Surrogate-model predictions

estimated r²SCAN+rVV10 predicts that ZrS (001) (P4/nmm) on a BaTiO<sub>3</sub> (100) (P4mm) substrate (remark: this method failed a lab check: work of separation) has a work of separation of 0.85 J/m².

estimated r²SCAN+rVV10 predicts that the Ga (010)/LaPO<sub>4</sub> (001) (monazite structure) interface (remark: this method failed a lab check: a work of adhesion's change between two substrates) has a work of separation of 0.6 J/m².

estimated r²SCAN+rVV10 gives TaMoN (001) (P4/nmm) on a Zr (10-10) (P6<sub>3</sub>/mmc) substrate a work of separation of 2.76 J/m².

estimated r²SCAN+rVV10 predicts that CoSi<sub>2</sub> (110) (Fm-3m) on a K (110) (Im-3m) substrate has a work of separation of 1.34 J/m².

estimated r²SCAN+rVV10 gives RbAlF<sub>4</sub> (001) (P4/mbm) on a HfO<sub>2</sub> (001) (P4<sub>2</sub>/nmc) substrate a work of separation of 0.14 J/m².

estimated r²SCAN+rVV10 gives V<sub>3</sub>B<sub>2</sub> (110) (P4/mbm) on an YGa<sub>2</sub> (10-11) (P6/mmm) substrate a work of separation of 3.44 J/m².

estimated r²SCAN+rVV10 predicts that GaSe (0001) (P6<sub>3</sub>/mmc) on an Y<sub>3</sub>TaO<sub>7</sub> (110) (C222<sub>1</sub>) substrate has a work of separation of 0.45 J/m².

estimated r²SCAN+rVV10 gives Cu3Au(111) on ThO2(111) (fluorite structure) (remark: this method failed a lab check: a work of adhesion's change between two substrates) a work of separation of 0.87 J/m².

estimated r²SCAN+rVV10 predicts that the Au (111)/ScN (001) (rock salt structure) interface (remark: this method failed its lab check) has a work of separation of 1.19 J/m².

estimated r²SCAN+rVV10 predicts that C2/c Ta2O5(100) on P-3m1 CaCd2Sb2(0001) has a work of separation of 0.47 J/m².

estimated r²SCAN+rVV10 predicts that P63/mmc Zr2InN(0001) on Fm-3m Al(100) has a work of separation of 3.8 J/m².

estimated r²SCAN+rVV10 gives Al (100) (Fm-3m) on a CrB<sub>4</sub> (100) (Pnnm) substrate a work of separation of 4.12 J/m².

estimated r²SCAN+rVV10 gives CoB (210) (Pnma) on a TiAl (110) (P4/mmm) substrate a work of separation of 4.3 J/m².

estimated r²SCAN+rVV10 gives P6/mmm YSi2(11-20) on R-3c Ni3C(11-23) a work of separation of 3.26 J/m².

estimated r²SCAN+rVV10 gives RuB<sub>2</sub> (100) (Pmmn) on a ZnSe (111)B (F-43m) substrate (remark: this method failed a lab check: work of separation) a work of separation of 1.33 J/m².

estimated r²SCAN+rVV10 gives Mo<sub>2</sub>B (101) (I4/mcm) on a RbAgO (110) (I4/mmm) substrate (remark: this method failed a lab check: work of separation) a work of separation of 2 J/m².

estimated r²SCAN+rVV10 gives NbSb<sub>2</sub> (10-1) (C2/m) on a LaZn<sub>5</sub> (11-21) (P6/mmm) substrate a work of separation of 1.64 J/m².

estimated r²SCAN+rVV10 predicts that Ce(111) on Ta-ended TaN(10−11) (tungsten carbide structure) (remark: this method has passed no lab check, and failed one on pairs that react) has a work of separation of 3.35 J/m².

estimated r²SCAN+rVV10 predicts that the Na (110)/IrSi (011) (MnP structure) interface (remark: this method has passed no lab check, and failed one on pairs that react) has a work of separation of 1.64 J/m².

estimated r²SCAN+rVV10 predicts that Zr<sub>5</sub>Te<sub>4</sub> (110) (I4/m) on a PdHg (101) (P4/mmm) substrate has a work of separation of 1.36 J/m².

estimated r²SCAN+rVV10 predicts that TlSbTe<sub>2</sub> (0001) (R-3m) on a Sb<sub>2</sub>Te<sub>3</sub> (0001) (R-3m) substrate has a work of separation of 0.31 J/m².

estimated r²SCAN+rVV10 predicts that Re (10-10) (P6<sub>3</sub>/mmc) on a ZrSi (001) (Cmcm) substrate has a work of separation of 4.06 J/m².

estimated r²SCAN+rVV10 predicts that FeB (110) (Pnma) on a Sr<sub>2</sub>SnS<sub>4</sub> (100) (Ama2) substrate (remark: this method failed a lab check: work of separation) has a work of separation of 0.69 J/m².

estimated r²SCAN+rVV10 predicts that Ir<sub>4</sub>Si<sub>5</sub> (100) (P2<sub>1</sub>/m) on a SiC (111)A (F-43m) substrate (remark: this method failed a lab check: work of separation) has a work of separation of 3.36 J/m².